Formula & Theory & Remark & Young's modulus [GPa] \\
\hline
amorphous 54SiO₂-27Al₂O₃-19B₂O₃ (mol%) & ML-r2SCAN+rVV10 & a learned potential made the glass & 69 \\
a-Si₃₄N₃₂C₂₂H₁₂ (mass density 2.019 g cm⁻³) & ML-r2SCAN+rVV10 & a learned potential made the glass & 120 \\